ML-DFT (r2SCAN) predicts that an YFe(10-13) slab in P6₃/mmc has a vacuum work function of 3.07 eV.
ML-DFT (r2SCAN) predicts that an Al₂B(01-14) slab in P-3m1 has a vacuum work function of 4.08 eV.